Estimates, from a fitted model

compound | ML-estimated direct band gap [eV]
BiLaS3, 1.30
CuPdPbSe3, 0.63
YNaAg4Ge2O8, 2.77
InDyV2O8, 4.31
Ru6Y2C5S6Cl5, 2.19
IrGe3P3, 1.61
Cr0.957La0.043S2, 1.28
Rb2Si2Pt, 1.14